ML estimates for real and hypothetical materials (not calculations).

ML-r2SCAN+rVV10 run on I-42d CuBSe2(101) with a Pnma Mg2SiO4(010) overlayer finished: interface dipole = -0.95 eV